formula; method; remark; formation energy [eV/atom]
amorphous Hf78Y9Si9La4 oxide; ML-r2SCAN+rVV10; a learned potential made the glass; -3.69